Rough figures, taken from calculations and perturbed at random

{"compound": "wurtzite GaN", "system": "Li_Ga-O_N complex", "method": "approximate HSE06", "E_bind for Li_Ga^1- + O_N^1+ ⇌ (Li_Ga–O_N)^0 (positive if bound) [eV]": 1.36}
{"compound": "diamond (C)", "system": "As_C-V_C complex", "method": "approximate HSE06", "E_bind for neutral pair from neutral constituents (positive if bound) [eV]": 10.22}
{"compound": "HfO2", "space_group": "Pca21, No. 29", "system": "Sc_Hf-Sr_Hf complex", "method": "approximate HSE06", "remark": "the host may rearrange around Sc_Hf–Sr_Hf(+1); the host may rearrange around Sr_Hf(+1)", "E_bind for Sc_Hf^0 + Sr_Hf^1+ ⇌ (Sc_Hf–Sr_Hf)^1+ (positive if bound) [eV]": 0.77}
{"compound": "theta-Al2O3", "system": "Ga_Al-N_O complex", "method": "approximate HSE06", "E_bind for neutral pair from neutral constituents (positive if bound) [eV]": 0.32}